Estimated by a model fitted to DFT

1. HfO$_{2}$ (Pca2$_{1}$), complex formed by nitrogen substituting for oxygen and lutetium substituting for hafnium: ML-HSE06 pairing energy ((Lu$_{Hf}$-N$_{O}$)$^{2-}$ from Lu$_{Hf}^{-}$ + N$_{O}^{-}$, energy cost of separating the pair) -0.39 eV
2. ordered Hf$_{0.5}$Zr$_{0.5}$O$_{2}$ (Pc), complex formed by tellurium substituting for oxygen and arsenic substituting for hafnium, ordered alloy: ML-predicted HSE06 pairing energy ((As$_{Hf}$-Te$_{O}$)$^{+}$ from As$_{Hf}^{+}$ + Te$_{O}^{0}$, energy cost of separating the pair) 1.57 eV